Machine-learning estimates, not calculations

Q: What does ML-predicted HSE06 give for Fe on Hf's site next to interstitial H in monoclinic HfO2 (remark: shallow levels aren't counted)?
A: The transition level above valence band (+1/0) is 0.86 eV.